SrCu4F12 (space group Im-3) by ML-r2SCAN meta-GGA -> P-wave velocity VP 5.34 km s⁻¹
SrCu6In4 (space group P-6m2) by ML-r2SCAN meta-GGA -> P-wave velocity VP 3.87 km s⁻¹
O3Mg2In (space group No. 65) by ML-r2SCAN meta-GGA -> P-wave velocity VP 6.93 km s⁻¹
NaTi7NbSi16PdO51 (space group No. 2) by ML-r2SCAN meta-GGA -> P-wave velocity VP 6.88 km s⁻¹